Neural-network predictions (not calculations):

[ML-r2SCAN meta-GGA] Li3AuCdAlSb3(010) slab (C2221): surface energy = 0.47 J m-2
[ML-r2SCAN meta-GGA] Mn-Fe-Co compound MnFe3Co4 (P3m1): plasma frequency = 5.63 eV